Approximate values from a learned model for known or invented materials (not calculations):

We ran ML-r2SCAN+D4 on Mg2Ga2Te5 (space group No. 164) and found that its isotropic average of the lattice thermal conductivity tensor at 300 K without isotopic disorder (phonon Boltzmann equation, r2SCAN meta-GGA) is 2.70 W/(m·K). We ran ML-r2SCAN+rVV10 with HSE06 band edges on Pd(001) in contact with AlN(10−10) and found that its Schottky barrier to the conduction band is 3.61 eV. When CeAgO3 (space group P21/c) is calculated with ML-r2SCAN+U and PBEsol+U, the ε_s is 27.6. When CuGaPd14 (space group Amm2) is calculated with ML-r2SCAN, the plasma frequency ω_p is 4.35 eV. We ran an ML model of the study of adsorption in HSE06 (starting from r2SCAN's structures) on the (110) surface of MgSnP2 (space group I-42d) and found that its HSE06 ΔE_ads(H) is -0.41 eV. When Ga31PaSe48 (space group No. 146) is calculated with ML-r2SCAN, the K_0 is 24.1 GPa. When Pd4Al3Ge(21-31) surface (space group No. 146) is calculated with ML-RPBE, the S adsorption energy (RPBE) is -1.07 eV. When SiO2/HfO2 (amorphous, oxide dipole layer with Ta/In = 50/50) is calculated with ML-r2SCAN (remark: a learned potential made the glass; this method failed a lab check; the HfO2 is largely crystalline), the threshold voltage shift is -0.124 V. When the orthorhombic Cs2S3(110)/hexagonal CdS(0001)A interface is calculated with ML-r2SCAN+rVV10 with HSE06 band edges, the valence band offset ΔE_v (positive if lower in CdS) is 0.90 eV. When Cd3Tl2Sb3 (space group No. 12) is calculated with ML-r2SCAN+rVV10, the modulus of rigidity is 14.1 GPa. When Ba on Rb's site in RbNa2BO3 (space group Pmmn) (in the growth that favours it most) is calculated with ML-r2SCAN with HSE06 band edges (remark: further charges may be stable), the defect formation enthalpy with the Fermi energy at midgap is -0.09 eV. We ran ML-r2SCAN+rVV10 on ordered Rb2S0.5Se0.5 (space group No. 123) and found that its m_h* is 6.9 m_0. When Pr4Sn3O12 (space group No. 1) is calculated with ML-r2SCAN, the ε_s is 19.2. When S-Se-Si-Ga glass (21 at.% Se, 11 at.% Si and 11 at.% Ga, balance S) is calculated with ML-r2SCAN+D3 (remark: a learned potential made the glass), the estimated E_gap (excl. tail states) is 1.75 eV. We ran ML-r2SCAN+rVV10 on Rh(001) in contact with Ta2O5(110) (remark: this method failed a lab check) and found that its interfacial cleavage energy is 1.50 J m-2. We ran ML-r2SCAN with HSE06 band edges on YRh2 on Si(001) (remark: this method failed a lab check) and found that its Schottky barrier to the conduction band is 0.46 eV.